{"compound": "In0.6875Al0.3125Sb/In0.625Al0.375Sb heterostructure, pseudomorphic on Al0.8125Ga0.1875Sb(001)", "method": "ML-HSE06 with spin–orbit coupling", "remark": "this method failed a lab check", "hole barrier from the first layer into the second [eV]": 0.05}
{"compound": "Ga0.125Al0.875P/Al0.0625Ga0.9375As0.1875P0.8125 heterostructure, pseudomorphic on GaAs(001)", "method": "ML-HSE06 with spin–orbit coupling", "remark": "this method failed a lab check", "hole barrier from the first layer into the second [eV]": -0.56}
{"compound": "Al0.5Ga0.5P/In0.375Al0.125Ga0.5As on Al0.1875Ga0.8125P(001)", "method": "ML-HSE06 with spin–orbit coupling", "remark": "this method failed a lab check", "hole barrier from the first layer into the second [eV]": -1.07}
{"compound": "Al0.5625Ga0.4375P/Al0.5625Ga0.4375As0.1875P0.8125 on GaAs(110)", "method": "ML-HSE06 with spin–orbit coupling", "remark": "this method failed a lab check", "hole barrier from the first layer into the second [eV]": -0.08}
{"compound": "MgS0.4375Se0.5625/In0.25Ga0.75As heterostructure, pseudomorphic on GaAs(001)", "method": "ML-HSE06 with spin–orbit coupling", "remark": "this method failed a lab check", "hole barrier from the first layer into the second [eV]": -2.05}
{"compound": "In0.125Al0.375Ga0.5As/Zn0.9375Mg0.0625S0.3125Se0.6875 heterostructure, pseudomorphic on InP(001)", "method": "ML-HSE06 with spin–orbit coupling", "remark": "this method failed a lab check", "hole barrier from the first layer into the second [eV]": 0.79}
{"compound": "In0.4375Al0.5625As/In0.625Ga0.375P on GaAs(001)", "method": "ML-HSE06 with spin–orbit coupling", "remark": "this method failed a lab check", "hole barrier from the first layer into the second [eV]": 0.28}
{"compound": "InAs0.875Sb0.125/Al0.25Ga0.75As0.5Sb0.5 on InP(110)", "method": "ML-HSE06 with spin–orbit coupling", "remark": "this method failed a lab check", "hole barrier from the first layer into the second [eV]": 0.11}
{"compound": "Si0.9375Ge0.03125Sn0.03125/Si0.65625Ge0.34375 heterostructure, pseudomorphic on Si0.8125Ge0.1875(001)", "method": "ML-HSE06 with spin–orbit coupling", "remark": "this method failed a lab check", "hole barrier from the first layer into the second [eV]": -0.19}
{"compound": "In0.25Ga0.75As/GaP on GaAs(001)", "method": "ML-HSE06 with spin–orbit coupling", "remark": "this method failed a lab check", "hole barrier from the first layer into the second [eV]": 0.39}
{"compound": "In0.375Al0.625P/GaAs0.625Sb0.375 heterostructure, pseudomorphic on GaAs(110)", "method": "ML-HSE06 with spin–orbit coupling", "remark": "this method failed a lab check", "hole barrier from the first layer into the second [eV]": -1.39}
{"compound": "In0.8125Ga0.1875As/Al0.25Ga0.75As0.25P0.75 on GaAs(001)", "method": "ML-HSE06 with spin–orbit coupling", "remark": "this method failed a lab check", "hole barrier from the first layer into the second [eV]": 0.62}
{"compound": "GaSb/In0.0625Al0.9375As heterostructure, pseudomorphic on InAs0.5Sb0.5(001)", "method": "ML-HSE06 with spin–orbit coupling", "remark": "this method failed a lab check", "hole barrier from the first layer into the second [eV]": 0.67}
{"compound": "In0.125Ga0.875As/AlAs0.25Sb0.75 heterostructure, pseudomorphic on InAs(001)", "method": "ML-HSE06 with spin–orbit coupling", "remark": "this method failed a lab check", "hole barrier from the first layer into the second [eV]": 0.22}
{"compound": "In0.6875Ga0.3125As/Hg0.125Zn0.375Cd0.5Se0.5625Te0.4375 on InAs(110)", "method": "ML-HSE06 with spin–orbit coupling", "remark": "this method failed a lab check", "hole barrier from the first layer into the second [eV]": 0.37}
{"compound": "Si0.09375Ge0.90625/Al0.0625Ga0.9375As0.875Sb0.125 on Si0.875Ge0.125(110)", "method": "ML-HSE06 with spin–orbit coupling", "remark": "this method failed a lab check", "hole barrier from the first layer into the second [eV]": 0.31}